Surrogate-model predictions

With estimated r2SCAN+rVV10, we obtain for Pm-3n Nb3Sn (110) deposited on Fm-3m NdTe (100) a work of separation W_sep of 2.16 J/m2.

Calculations on I-42d AgGaTe2 (110) deposited on R-3m CuGaO2 (01-12) with estimated r2SCAN+rVV10 yield a work of separation W_sep of 0.66 J/m2.

With estimated r2SCAN+rVV10, we obtain for Fd-3m Bi2Ir2O7 (100) deposited on Im-3m W (100) a work of separation W_sep of 4.58 J/m2.

With estimated r2SCAN+rVV10, we obtain for Pm-3m NdZn (110) deposited on F-43m CdTe (110) (remark: this method failed a lab check: work of separation) a work of separation W_sep of 1.4 J/m2.

With estimated r2SCAN+rVV10, we obtain for Cmcm Fe3Al2Si4 (021) deposited on P4_2/mnm SnO2 (110) (remark: this method failed a lab check: work of separation) a work of separation W_sep of 2.15 J/m2.

With estimated r2SCAN+rVV10, we obtain for Pnma Ca2Ge (001) deposited on P4_2/mmc PtS (112) a work of separation W_sep of 2.37 J/m2.

With estimated r2SCAN+rVV10, we obtain for R-3m PtTe (0001) deposited on P4_2/mnm MgSb2O6 (001) (remark: this method failed a lab check: work of separation) a work of separation W_sep of 0.53 J/m2.

With estimated r2SCAN+rVV10, we obtain for C2/c LaNbO4 (110) deposited on I4_1/amd NbBO4 (110) a work of separation W_sep of 0.69 J/m2.

With estimated r2SCAN+rVV10, we obtain for P6_3/mcm Hf5Al3N (10-11) deposited on Pnnm CaCl2 (010) (remark: this method failed a lab check: work of separation) a work of separation W_sep of 0.7 J/m2.

Calculations on Fm-3m Ni (111) deposited on Pbam PbZrO3 (100) with estimated r2SCAN+rVV10 (remark: this method failed a lab check: work of separation) yield a work of separation W_sep of 1.01 J/m2.

Calculations on Im-3m K (111) deposited on P-6m2 WC (11-20) with estimated r2SCAN+rVV10 yield a work of separation W_sep of 1.29 J/m2.

With estimated r2SCAN+rVV10, we obtain for La(001) on ZrN(110) (rock salt structure) (remark: this method has passed no lab check, and failed one on pairs that react) a work of separation W_sep of 2.85 J/m2.

Calculations on Pm-3m FeRh (111) deposited on P4/nmm Ba2OTe (001) with estimated r2SCAN+rVV10 (remark: this method failed a lab check: work of separation) yield a work of separation W_sep of 1.14 J/m2.

With estimated r2SCAN+rVV10, we obtain for P6/mmm TiB2 (10-11) deposited on F-43m CdS (110) (remark: this method failed a lab check: work of separation) a work of separation W_sep of 1.56 J/m2.

With estimated r2SCAN+rVV10, we obtain for the Zn (0001)/La2SiO5 (−101) interface (remark: this method failed a lab check: a work of adhesion's change between two substrates) a work of separation W_sep of 0.69 J/m2.

With estimated r2SCAN+rVV10, we obtain for R-3m Ge4As2Te7 (0001) deposited on Immm Sr2PdO3 (001) a work of separation W_sep of 0.44 J/m2.

With estimated r2SCAN+rVV10, we obtain for I4/mmm ZrH2(101) on P6/mmm YB2(10-11) a work of separation W_sep of 2.32 J/m2.

Calculations on Cmcm DyCl3 (010) deposited on Cmc2_1 Ag5SbS4 (110) with estimated r2SCAN+rVV10 yield a work of separation W_sep of 0.17 J/m2.

Calculations on Cmcm YGe (001) deposited on Amm2 La4O4Se3 (100) with estimated r2SCAN+rVV10 (remark: this method failed a lab check: work of separation) yield a work of separation W_sep of 1.15 J/m2.

Calculations on the RuAl (110)/Y2Si2O7 (111) interface with estimated r2SCAN+rVV10 (remark: this method failed a lab check: a work of adhesion's change between two substrates) yield a work of separation W_sep of 1.02 J/m2.

With estimated r2SCAN+rVV10, we obtain for P6_3/mmc PtSn (10-11) deposited on Fm-3m Au (100) a work of separation W_sep of 2.33 J/m2.

With estimated r2SCAN+rVV10, we obtain for the W (110)/B-terminated ZrB2 (0001) interface (remark: this method has passed no lab check, and failed one on pairs that react) a work of separation W_sep of 6.11 J/m2.

Calculations on Fm-3m NbN (100) deposited on F-43m InSb (100) with estimated r2SCAN+rVV10 (remark: this method failed a lab check: work of separation) yield a work of separation W_sep of 0.92 J/m2.

Calculations on P63/mmc Ru(0001) on P-4m2 InGaAs2(100) [zincblende (110)] with estimated r2SCAN+rVV10 (remark: this method failed a lab check: work of separation) yield a work of separation W_sep of 2.7 J/m2.

Calculations on I4/mcm CuAl2(110) on Pm-3m YPt3(110) with estimated r2SCAN+rVV10 yield a work of separation W_sep of 4.87 J/m2.

With estimated r2SCAN+rVV10, we obtain for P6_322 Ni3N (0001) deposited on Fd-3m LaRu2 (111) a work of separation W_sep of 3.43 J/m2.

Calculations on R-3c Al2O3 (01-12) deposited on P-1 Ca2V2O7 (101) with estimated r2SCAN+rVV10 yield a work of separation W_sep of 1.26 J/m2.

With estimated r2SCAN+rVV10, we obtain for Fm-3m LaH2 (111) deposited on R-3m Cs2O (0001) (remark: this method failed a lab check: work of separation) a work of separation W_sep of 0.27 J/m2.

With estimated r2SCAN+rVV10, we obtain for P4/nmm LaOCl (001) deposited on Cmcm InPO4 (001) a work of separation W_sep of 0.51 J/m2.

With estimated r2SCAN+rVV10, we obtain for I4/mcm Mo5Si3 (100) deposited on Fm-3m GeTe (100) (remark: this method failed a lab check: work of separation) a work of separation W_sep of 2.71 J/m2.

Calculations on P-43m Cu3NbSe4 (100) deposited on Pm-3m PbTiO3 (100) with estimated r2SCAN+rVV10 yield a work of separation W_sep of 0.96 J/m2.

Calculations on the Nb (110)/CoSi (110) interface with estimated r2SCAN+rVV10 (remark: this method has passed no lab check, and failed one on pairs that react) yield a work of separation W_sep of 3.91 J/m2.